The following values are all machine-learning estimates of the named functional's results, rather than calculations or measurements. Some random noise has been added.

Within ML-estimated HSE06, the defect-pair binding energy for the nearest-neighbour configuration of an extra Li atom between lattice sites and Pd at an interstitial site in silicon (remark: all defects neutral) comes to about 0.5 eV.
The entry for the HfGe2 (C49)/Si(001) heterointerface hosting a single Zn atom replacing Si (remark: an idealized interface) records the ML-estimated r2SCAN segregation energy (energy change on moving the dopant from inside the semiconductor to its most stable interface site) as about -1.7 eV.
When the Mo interstitial as a nearest neighbour of an extra Pt atom between lattice sites in germanium is treated with ML-estimated HSE06, the pair stabilization energy (energy saved by combining two neutral defects into a neutral complex) is 1.03 eV.
The value we adopt for the ML-estimated r2SCAN bulk-to-interface transfer energy (dopant energy at the best interface site minus that in the semiconductor) of the Ge-on-Si substitution at the buried interface of MoAl5-covered Si(111) (remark: an idealized interface) is -0.2 eV.
Method: ML-estimated HSE06; property: pairing energy (isolated neutral defects minus neutral pair, positive if bound); structure: interstitial Al immediately neighbouring Br substituting for As in BAs (F-43m); value: about 0.4 eV.
This section concerns Zr occupying one In site and a single P vacancy in adjacent positions in the zinc-blende InP lattice, whose binding energy (neutral pair relative to its separate neutral parts, positive if bound) in ML-estimated HSE06 is 0.8 eV.
The minimum segregation energy (interface minus semiconductor interior, at the most favourable site) that ML-estimated r2SCAN assigns to an interface between Li (bcc) and Si(001) containing the C_i defect (remark: an idealized interface) is about -2.3 eV.
The segregation energy (energy change on moving the dopant from inside the semiconductor to its most stable interface site) obtained with ML-estimated r2SCAN for one Al atom in place of a host Si atom at the interface of PdGe on Si(001) (remark: an idealized interface) is -1.1 eV.
At the ML-estimated r2SCAN level, the segregation energy for ZrSi on Ge(110) with Na at an interstitial site at the interface (remark: an idealized interface) is -0.9 eV.
ML-estimated HSE06 predicts the stepwise interstitial binding energy for the defect in silicon made by adding a single Ru interstitial to the dopant-decorated vacancy Al4V (remark: all defects neutral) to be about 2.28 eV.
With the ML-estimated HSE06 functional, the total complex binding energy (summed formation energies of the neutral constituents minus that of the neutral cluster) for a vacant site bordered by one Zn and three Bi in substitutional positions in silicon works out to 7.7 eV.
The entry for Si (Fd-3m) containing Ru at an interstitial site attached to the vacancy-centred B2V cluster records the ML-estimated HSE06 interstitial detachment energy (cost of moving the added interstitial far from the cluster, all species neutral) as about 3.92 eV.
In ML-estimated r2SCAN, the work of adhesion (energy per area to part the interface into relaxed surfaces, leaving the impurity where the energy is lower) associated with a film of Rh(111) on calcite-type CaCO3(10-14) with 0.15 ML of Cl at the interface (remark: not checked against measurements) is 0.1 J/m².
Modelling Be occupying one Si site at the junction of ZrSi and Si(110) (remark: an idealized interface) with ML-estimated r2SCAN, one finds that the best-site segregation energy (interface minus semiconductor interior) is about -2.2 eV.
